A fitted model's guesses for possibly hypothetical materials.

At the ML-r²SCAN level, pentamolybdenum trisilicide [I4/mcm, tetragonal] shows a resistivity ρ at 300 K of 44.5 μΩ cm.

At the ML-r²SCAN level, VBiSr3O8 [Imm2, orthorhombic] shows a hole effective mass of 3.6 mₑ.

At the ML-HSE level, Mo2CeLiO8 [I-4, tetragonal] shows an estimated energy gap of 2.67 eV.

According to ML-r2SCAN+rVV10, monolayer PtS2 on Ag(100) has a work of adhesion W_adh for rigid separation of 0.91 J m⁻².

At the ML-HSE level, Ge46As13Se10S31 glass (remark: a learned potential made the glass) shows an estimated gap without tail states of 1.82 eV.

According to ML-r²SCAN, Fe3MnSc4Mg2La6 [P4/mmm, tetragonal] has a free-carrier plasma frequency of 2.42 eV.

According to ML-r²SCAN, Fe53Co27B6P14 glass (remark: a learned potential made the glass) has a dens. of 7.49 g/cm³.

According to ML-r2SCAN+rVV10, O [R-3] has a G of 13.6 GPa.

According to an ML model of the study of adsorption in HSE06 (starting from r2SCAN's structures), the (1 3 -1) surface plane of Mg2HfN [C2/m, monoclinic] has an E_ads(H) from HSE06 of -0.93 eV.

According to ML-r2SCAN+rVV10, HfZrS2 [R-3m] has a ΔE_f of -1.56 eV/atom.

According to ML-r²SCAN, the (100) surface of Fr2KCuF6 [Fm-3m] has a valence band maximum below the vacuum level of 5.94 eV.

According to ML-r2SCAN+rVV10 with HSE06 band edges, R-3m RbTmS2(10-14) on R3m GeTe(11-20) (remark: 4f levels left out) has a band offset VBM(film) − VBM(substrate) of -1.46 eV.

According to ML-r²SCAN, Gd2ReB6 [Pbam] has a G of 181 GPa.

At the ML-r2SCAN+rVV10 level, the hexagonal YSi2 (10-10)/cubic CrN (100) interface (remark: this method failed a lab check) shows a work of separation W_sep of 1.66 J m⁻².

According to ML-r²SCAN, the (2 2 1) surface plane of Al2Fe3La [Cmmm, orthorhombic] has a work function Φ of 3.57 eV.

At the ML-r²SCAN level, ScAgS2 [Pnma, orthorhombic] shows a ΔE_f of -1.42 eV/atom.

At the ML-r²SCAN level, NbGe [P2/m, monoclinic] shows a free-carrier plasma frequency of 3.43 eV.

At the ML-r2SCAN with HSE06 band edges level, N incorporated on the S sublattice in RhBiS [P2_13, cubic] (in the growth that favours it most) (remark: further charges may be stable) shows an E_form (E_F at midgap) of 3.54 eV.

According to ML-HSE06 with spin-orbit coupling, SnTe4Au [Pnc2, orthorhombic] has an estimated energy gap of 0.00 eV.

At the ML-r²SCAN level, Al in dilute solid solution in tin [I4_1/amd, tetragonal] shows a solution enthalpy referenced to the pure solute element of 0.38 eV.

At the ML-r²SCAN level, ScFe6Al6 [Imm2] shows a free-carrier plasma frequency of 3.03 eV.

According to ML-r2SCAN+rVV10, two-layer FeOI (remark: this method failed a lab check) has an ideal work of separation of 0.258 J m⁻².

According to ML-HSE, (SiO2)0.788(Y2O3)0.127(Ta2O5)0.085 glass (remark: a learned potential made the glass) has an estimated gap with tail states of 5.37 eV.

At the ML-r2SCAN+rVV10 level, KCs4H3Br2 [Immm, orthorhombic] shows a hole effective mass of 2.40 mₑ.